Task: estimate the ML-r²SCAN result for CuP4 (P21/c).
Answer: ΔEf -0.1 eV atom⁻¹

Task: estimate the ML-r²SCAN+rVV10 result for Zr3AsS5 (C2/m).
Answer: ΔEf -1.6 eV atom⁻¹

Task: estimate the ML-r²SCAN result for Gd2Fe2Si2C (C2/m).
Answer: ΔEf -0.6 eV atom⁻¹

Q: What does ML-r²SCAN+rVV10 give for K2Ba2CdPbBr6Cl8 (Pm)?
A: The ΔEf is -1.7 eV atom⁻¹.

Q: What does ML-r²SCAN+rVV10 give for Cu3InSb2 (I-42d)?
A: The ΔEf is 0.0 eV atom⁻¹.

Task: estimate the ML-r²SCAN result for MgScGaO4 (P21/m).
Answer: ΔEf -3.0 eV atom⁻¹

Q: What does ML-r²SCAN give for Ti4FeSnSbPd9 (Cm)?
A: The ΔEf is -0.5 eV atom⁻¹.

Task: estimate the ML-r²SCAN+U result for PdV4O9 (P4/n).
Answer: ΔEf -2.1 eV atom⁻¹

Task: estimate the ML-r²SCAN result for Cs4Na2Nb15Re6Os3 (I4/mmm).
Answer: ΔEf 0.0 eV atom⁻¹

Q: What does ML-r²SCAN give for NbOBr (Pmmn)?
A: The ΔEf is -1.9 eV atom⁻¹.

Task: estimate the ML-r²SCAN result for Ag2BiO3 (Pnn2).
Answer: ΔEf -0.6 eV atom⁻¹

Task: estimate the ML-r²SCAN+U result for Na3Li3Fe3(PO4)4 (I213).
Answer: ΔEf -2.4 eV atom⁻¹

Q: What does ML-r²SCAN+U give for Li6Ni2MnSc2PTa4O16 (P222)?
A: The ΔEf is -2.6 eV atom⁻¹.

Q: What does ML-r²SCAN give for Zr2CoCuSn2 (P3m1)?
A: The ΔEf is -0.5 eV atom⁻¹.

Q: What does ML-r²SCAN give for CrNiGa2 (Cmcm)?
A: The ΔEf is -0.2 eV atom⁻¹.

Task: estimate the ML-LDA result for VCr2Mn3 (P4/mmm).
Answer: ΔEf -0.1 eV atom⁻¹